formula, functional, remark, unrelaxed Wad [J/m²]
crystalline MoTaN2 on amorphous HfO2, ML-r2SCAN, a learned potential made the glass, 1.7
crystalline NbN on amorphous SiO2, ML-r2SCAN, a learned potential made the glass, 1.1
crystalline HfWC2 in contact with HfSiO4, ML-r2SCAN, a learned potential made the glass, 1.3
crystalline HfWN2 on amorphous ZrO2, ML-r2SCAN, a learned potential made the glass, 1.5
crystalline TaWC2 on amorphous HfO2 with 4.5 O/nm² between them, ML-r2SCAN, a learned potential made the glass, 3.0
"AgIr in contact with Al2O3, interfacial oxygen 2 nm⁻²", ML-r2SCAN, a learned potential made the glass, 1.5
largely disordered PbZr in contact with Al2O3, ML-r2SCAN, a learned potential made the glass, 1.3
Ta3Be on amorphous SiO2, ML-r2SCAN, a learned potential made the glass, 2.5
"Ti3Tl in contact with ZrO2, interfacial oxygen 7 nm⁻²", ML-r2SCAN, a learned potential made the glass, 3.4
Hf3Sr in contact with SiO2, ML-r2SCAN, a learned potential made the glass, 2.6
Sb3Pb on amorphous ZrO2, ML-r2SCAN, a learned potential made the glass, 0.2
crystalline Mo3VN4 in contact with Al2O3, ML-r2SCAN, a learned potential made the glass, 1.4
crystalline Hf3ScN4 in contact with SiO2, ML-r2SCAN, a learned potential made the glass, 1.0
Mo3Re on amorphous HfSiO4, ML-r2SCAN, a learned potential made the glass, 1.8
Pt3Ru in contact with Al2O3, ML-r2SCAN, a learned potential made the glass, 1.3
crystalline InTa on amorphous HfO2 with 7 O/nm² between them, ML-r2SCAN, a learned potential made the glass, 2.5
MgLa on amorphous Al2O3, ML-r2SCAN, a learned potential made the glass, 2.5
"largely disordered CoZn in contact with Al2O3, interfacial oxygen 7 nm⁻²", ML-r2SCAN, a learned potential made the glass, 2.6
"largely disordered Sc3Ir in contact with HfO2, interfacial oxygen 2 nm⁻²", ML-r2SCAN, a learned potential made the glass, 4.3
CoPd in contact with HfO2, ML-r2SCAN, a learned potential made the glass, 1.4
"crystalline Ni3Mg in contact with HfO2, interfacial oxygen 4.5 nm⁻²", ML-r2SCAN, a learned potential made the glass, 3.5
"crystalline Pt3Ta in contact with Al2O3, interfacial oxygen 7 nm⁻²", ML-r2SCAN, a learned potential made the glass, 2.7
WLu in contact with SiO2, ML-r2SCAN, a learned potential made the glass, 2.8
PtZr in contact with SiO2, ML-r2SCAN, a learned potential made the glass, 2.0
Pt3Tl in contact with ZrO2, ML-r2SCAN, a learned potential made the glass, 0.8
crystalline HfTiN2 in contact with ZrO2, ML-r2SCAN, a learned potential made the glass, 2.6
crystalline LaSrN2 on amorphous ZrO2 with 7 O/nm² between them, ML-r2SCAN, a learned potential made the glass, 3.2
"crystalline NbRe in contact with HfO2, interfacial oxygen 2 nm⁻²", ML-r2SCAN, a learned potential made the glass, 3.1
"Ir3Al in contact with HfO2, interfacial oxygen 7 nm⁻²", ML-r2SCAN, a learned potential made the glass, 3.3
AuZr in contact with SiO2, ML-r2SCAN, a learned potential made the glass, 1.4
largely disordered AlBa in contact with ZrO2, ML-r2SCAN, a learned potential made the glass, 2.6
"AlRu in contact with Al2O3, interfacial oxygen 4.5 nm⁻²", ML-r2SCAN, a learned potential made the glass, 2.6